ML-r²SCAN predicts that tetragonal AlFe₂Ta (I4/mmm, tetragonal) has an electronic permittivity of 26.6.